Surrogate-model predictions

Ti6Ge5(010) (Ibam) on K2Se(110) (Fm-3m) was studied in surrogate r2SCAN+rVV10 (remark: this method failed a lab check: work of separation), where its work of separation per unit area equals 0.97 J/m2. Within surrogate r2SCAN+rVV10, Rh(110) (Fm-3m) on CuAl2(101) (I4/mcm) is found to have a work of separation per unit area of 4.97 J/m2. Within surrogate r2SCAN+rVV10, Pb2O3(100) (P2_1/c) on SrSnO3(001) (Pnma) is found to have a work of separation per unit area of 1.04 J/m2. Lu(10-10) (P6_3/mmc) on Sr3P2O8(01-15) (R-3m) was studied in surrogate r2SCAN+rVV10 (remark: this method failed a lab check: work of separation), where its work of separation per unit area equals 1.45 J/m2. LaCu2(10-11) (P6/mmm) on Pd(100) (Fm-3m) was studied in surrogate r2SCAN+rVV10, where its work of separation per unit area equals 3.94 J/m2. Within surrogate r2SCAN+rVV10, Pm-3m HoMg(100) on P4/mmm TaRu(110) is found to have a work of separation per unit area of 3.28 J/m2. Within surrogate r2SCAN+rVV10, ZrTe2(0001) (P-3m1) on Li2PdO2(001) (Immm) (remark: this method failed a lab check: work of separation) is found to have a work of separation per unit area of 0.34 J/m2. Within surrogate r2SCAN+rVV10, P-4m2 CdZnTe2(112) [zincblende (110)] on Fm-3m SrS(100) is found to have a work of separation per unit area of 0.29 J/m2. Within surrogate r2SCAN+rVV10, Fdd2 Au2O3(010) on Pnnm OsP2(001) is found to have a work of separation per unit area of 3.59 J/m2. Ru5Si3(110) (Pbam) on NbIr(110) (P4/mmm) was studied in surrogate r2SCAN+rVV10, where its work of separation per unit area equals 5.74 J/m2. Within surrogate r2SCAN+rVV10, HfB2(10-11) (P6/mmm) on Hf(0001) (P6_3/mmc) is found to have a work of separation per unit area of 4.51 J/m2. TiSi(110) (Pnma) on Sm2O2S(01-11) (P-3m1) was studied in surrogate r2SCAN+rVV10 (remark: this method failed a lab check: work of separation), where its work of separation per unit area equals 1.07 J/m2. Within surrogate r2SCAN+rVV10, In(101) (I4/mmm) on TaGe2(10-10) (P6_222) is found to have a work of separation per unit area of 1.85 J/m2. Within surrogate r2SCAN+rVV10, Fm-3m Ag(100) on P4/mmm BaNb4O6(100) is found to have a work of separation per unit area of 2.09 J/m2. Within surrogate r2SCAN+rVV10, AlB2(10-12) (P6/mmm) on PdCu3(110) (Pm-3m) is found to have a work of separation per unit area of 3.38 J/m2. Within surrogate r2SCAN+rVV10, Pd2Si(0001) (P-62m) on SrSn2As2(0001) (R-3m) is found to have a work of separation per unit area of 1.28 J/m2. Within surrogate r2SCAN+rVV10, Co2Si(100) (Pnma) on C(110) (Fd-3m) (remark: this method failed a lab check: work of separation) is found to have a work of separation per unit area of 4.79 J/m2. Fm-3m CaO(100) on P42/mnm ZnF2(101) was studied in surrogate r2SCAN+rVV10, where its work of separation per unit area equals 0.81 J/m2. Cu(110) (Fm-3m) on BaTiF6(11-20) (R-3m) was studied in surrogate r2SCAN+rVV10 (remark: this method failed a lab check: work of separation), where its work of separation per unit area equals 0.44 J/m2. LaMg3(111) (Fm-3m) on Ta2Te3(20-1) (C2/m) was studied in surrogate r2SCAN+rVV10, where its work of separation per unit area equals 1.26 J/m2. Within surrogate r2SCAN+rVV10, Nb3B4(001) (Immm) on Ca4P2O(001) (I4/mmm) (remark: this method failed a lab check: work of separation) is found to have a work of separation per unit area of 1.6 J/m2. Within surrogate r2SCAN+rVV10, CaMg2N2(10-11) (P-3m1) on KN3(112) (I4/mcm) is found to have a work of separation per unit area of 0.49 J/m2. ZrTe2(0001) (P-3m1) on NiTe2(0001) (P-3m1) was studied in surrogate r2SCAN+rVV10, where its work of separation per unit area equals 0.44 J/m2. HfSi(001) (Pnma) on Ti2N(111) (P4_2/mnm) was studied in surrogate r2SCAN+rVV10, where its work of separation per unit area equals 3.17 J/m2. Within surrogate r2SCAN+rVV10, I4/mcm AgAuF4(112) on Pmn21 Ag3AsS4(010) is found to have a work of separation per unit area of 0.68 J/m2. Within surrogate r2SCAN+rVV10, Cu3Au(110) (Pm-3m) on LaRu2(100) (Fd-3m) is found to have a work of separation per unit area of 3.1 J/m2. Within surrogate r2SCAN+rVV10, Cd(0001) (P6_3/mmc) on Te(10-10) (P3_121) (remark: this method failed a lab check: work of separation) is found to have a work of separation per unit area of 0.49 J/m2. FePd(001) (P4/mmm) on Nb(110) (Im-3m) was studied in surrogate r2SCAN+rVV10, where its work of separation per unit area equals 4.85 J/m2. I4/mmm Ba3In2O6(001) on P4/nmm PrOI(001) was studied in surrogate r2SCAN+rVV10, where its work of separation per unit area equals 0.27 J/m2. Within surrogate r2SCAN+rVV10, Li2CO3(001) with a Na(110) overlayer (remark: this method failed a lab check: a work of adhesion's change between two substrates) is found to have an interface separation energy of 0.44 J/m2. Within surrogate r2SCAN+rVV10, Pm-3m TbZn(111) on Pmc21 ScAlN2(100) [wurtzite (11-20)] (remark: this method failed a lab check: work of separation) is found to have a work of separation per unit area of 2.07 J/m2. I4/mmm VNi3(101) on Pnma IrSi(011) was studied in surrogate r2SCAN+rVV10, where its work of separation per unit area equals 4.45 J/m2.